Estimated by a model fitted to DFT

compound & method & remark & work of separation [J/m²] \\
\hline
tantalum disulfide (0001) with a vanadium monoboride (111) overlayer & ML-predicted r2SCAN+rVV10 & - & 1.56 \\
Y$_{3}$Ge$_{4}$(001) with a hafnium pentatelluride (021) overlayer & ML-predicted r2SCAN+rVV10 & - & 1.3 \\
RbSmSe$_{2}$(10$\bar{1}$4) with a niobium arsenide (103) overlayer & ML-predicted r2SCAN+rVV10 & this method failed a lab check: work of separation & 0.57 \\
chromium nitride (100) with a BaNbO$_{3}$(110) overlayer & ML-predicted r2SCAN+rVV10 & this method failed a lab check: work of separation & 1.35 \\
potassium tantalate (110) with a PtSb(10$\bar{1}$1) overlayer & ML-predicted r2SCAN+rVV10 & this method failed a lab check: work of separation & 0.74 \\
Pmmn Ag3Sn(100) on Fm-3m Pb(111) & ML-predicted r2SCAN+rVV10 & - & 1.3 \\
rhodium(111) coating on zirconia(111) (baddeleyite type) & ML-predicted r2SCAN+rVV10 & this method failed a lab check: a work of adhesion's change between two substrates & 1.43 \\
gallium(010) coating on calcite-structured calcium carbonate (10$\bar{1}$4) & ML-predicted r2SCAN+rVV10 & this method failed a lab check: a work of adhesion's change between two substrates & 0.48 \\
Y$_{4}$C$_{5}$(010) with a Zr$_{3}$O(11$\bar{2}$3) overlayer & ML-predicted r2SCAN+rVV10 & - & 3.5 \\
P63/mmc Be(0001) on Pmmn Ag3Sn(100) & ML-predicted r2SCAN+rVV10 & - & 1.92 \\
zirconium digermanide (001) with a VTc(110) overlayer & ML-predicted r2SCAN+rVV10 & - & 3.44 \\
Pnma PbBr2(100) on Fm-3m PbTe(110) & ML-predicted r2SCAN+rVV10 & - & 0.28 \\